Machine-learning estimates, not calculations

crystal, method, remark, work of separation [J/m2]
body-centered cubic W(111) with a face-centered cubic Al(100) overlayer, ML-predicted r2SCAN+rVV10, -, 4.42
Ibam SiS2(100) on P-3m1 Pr2O2S(0001), ML-predicted r2SCAN+rVV10, -, 0.22
monoclinic Ta6S(001) with a tetragonal CoPt(101) overlayer, ML-predicted r2SCAN+rVV10, -, 4.25
cubic LaCd(111) with a tetragonal Ni2B(110) overlayer, ML-predicted r2SCAN+rVV10, -, 3.27
orthorhombic Nb2B3(010) with a tetragonal YB4(001) overlayer, ML-predicted r2SCAN+rVV10, -, 4.72
Pmc21 AlGaN2(110) [wurtzite (10-10)] on P63mc ZnO(10-10), ML-predicted r2SCAN+rVV10, -, 3.5
Fm-3m VN(100) on Pm-3m Ti3InN(110), ML-predicted r2SCAN+rVV10, -, 3.87
face-centered cubic Pd(100) with a face-centered cubic Al(110) overlayer, ML-predicted r2SCAN+rVV10, -, 4.95
tetragonal RbAlF4(111) with a Fe2P-type Pd2Si(10-10) overlayer, ML-predicted r2SCAN+rVV10, this method failed a lab check: work of separation, 0.4
cubic YMg(110) with a tetragonal MoSi2(001) overlayer, ML-predicted r2SCAN+rVV10, -, 3.28
C49 ZrSi2(010) with a rhombohedral Ti2O3(11-20) overlayer, ML-predicted r2SCAN+rVV10, -, 1.98
Fm-3m Pt(110) on F-43m LiZnP(110), ML-predicted r2SCAN+rVV10, this method failed a lab check: work of separation, 3.18